Approximate values: calculated results with some random noise added.

With the approximate DFT-r2SCAN functional, the E_seg (relative to bulk Al₀.₂₅Ga₀.₇₅N) for C substituting for N at the Al₀.₂₅Ga₀.₇₅N/GaN(0001) heterointerface (2D concentration of 2.85×10¹⁴ atoms per cm²) works out to about -0.29 eV.
Approximate DFT-r2SCAN dopant segregation energy (interface minus Ge bulk) for P in place of Ge or Si at the interface of Ge on Si(001) (1.69×10¹⁴ per cm²): -0.28 eV.
The E_seg (relative to bulk In₀.₂₅Ga₀.₇₅N) for Al in place of Ga or In at the interface of In0.25Ga0.75N on GaN(0001) (2.85×10¹⁴ per cm²), according to approximate DFT-HSE06, is -0.03 eV.
Approximate DFT-r2SCAN dopant segregation energy (interface minus Ge bulk) for P in place of Ge at the interface of GaAs on Ge(001) (0.78×10¹⁴ per cm²): about -0.2 eV.
The approximate DFT-r2SCAN functional places the dopant segregation energy (interface minus Si bulk) for Bi in place of Si at the interface of GaP on Si(001) (1.69×10¹⁴ per cm²) at 0.07 eV.
The value we adopt for the approximate DFT-HSE06 dopant segregation energy (interface minus Ge bulk) of B substituting for Ge or Si at the Ge/Si(111) heterointerface (2D concentration of 1.95×10¹⁴ atoms per cm²) is about 0.1 eV.
The dopant segregation energy (interface minus Si bulk) for Sn_Si at the GaP/Si(001) heterointerface (2D concentration of 1.69×10¹⁴ atoms per cm²), according to approximate DFT-HSE06, is -0.1 eV.
Note on substitutional Se on Ge or Si sites at the Si₀.₅Ge₀.₅/Si(111) interface (2D concentration of 0.65×10¹⁴ atoms per cm²) (remark: the alloy is an ordered stand-in): E_seg (relative to bulk Si₀.₅Ge₀.₅) with approximate DFT-r2SCAN is about -0.05 eV.
According to approximate DFT-HSE06, the E_seg (relative to bulk In₀.₅Ga₀.₅As) for Sb substituting for As at the In₀.₅Al₀.₅As/In₀.₅Ga₀.₅As(001) heterointerface (2D concentration of 1.44×10¹⁴ atoms per cm²) equals 0.0 eV.
At the approximate DFT-HSE06 level, the E_seg (relative to bulk GaAs) for Zn substituting for Al or Ga at the Al₀.₅Ga₀.₅As/GaAs(001) interface (2D concentration of 1.56×10¹⁴ atoms per cm²) is about 0.05 eV.
The dopant segregation energy (interface minus Si bulk) that approximate DFT-r2SCAN assigns to C substituting for Ge or Si at the Ge/Si(111) heterointerface (2D concentration of 1.95×10¹⁴ atoms per cm²) is about -0.06 eV.
According to approximate DFT-r2SCAN, the E_seg (relative to bulk GaSb) for N in place of Sb at the interface of InAs on GaSb(001) (1.33×10¹⁴ per cm²) equals about -0.3 eV.
Evaluating the E_seg (relative to bulk AlN) for Sc substituting for Al or Ga at the AlN/GaN(0001) interface (2D concentration of 2.85×10¹⁴ atoms per cm²) with approximate DFT-HSE06 gives about 0.09 eV.
Q: What is the approximate DFT-HSE06 E_seg (relative to bulk Si₀.₇₅Ge₀.₂₅) for substitutional N on Ge or Si sites at the Si₀.₇₅Ge₀.₂₅/Si(001) interface (2D concentration of 1.69×10¹⁴ atoms per cm²) (remark: another sort of site lies lower; the alloy is an ordered stand-in; a nearly equal site gives another shift)? A: -0.11 eV.
As for interstitial O at the Si₀.₅Ge₀.₅/Ge(001) interface (2D concentration of 1.55×10¹⁴ atoms per cm²) (remark: the alloy is an ordered stand-in), the E_seg (relative to bulk Si₀.₅Ge₀.₅) with approximate DFT-r2SCAN comes out at 0.00 eV.
The table lists the approximate DFT-HSE06 E_seg (relative to bulk In₀.₅Ga₀.₅P) for Cd substituting for Ga or In at the In₀.₅Ga₀.₅P/GaAs(001) interface (2D concentration of 1.56×10¹⁴ atoms per cm²) as -0.19 eV.
Evaluating the E_seg (relative to bulk Si₀.₅Ge₀.₅) for substitutional S on Ge or Si sites at the Si₀.₅Ge₀.₅/Si(001) interface (2D concentration of 0.84×10¹⁴ atoms per cm²) (remark: the alloy is an ordered stand-in) with approximate DFT-r2SCAN gives -0.09 eV.
The approximate DFT-r2SCAN prediction for the E_seg (relative to bulk Si₀.₇₅Ge₀.₂₅) of substitutional Bi on Ge or Si sites at the Si₀.₇₅Ge₀.₂₅/Si(001) interface (2D concentration of 1.69×10¹⁴ atoms per cm²) (remark: the alloy is an ordered stand-in) is -0.02 eV.
